According to ML-HSE06, amorphous Si50Sc43Ti7 oxynitride with 35% N (remark: a learned potential made the glass) has a predicted gap with tail states of 3.55 eV.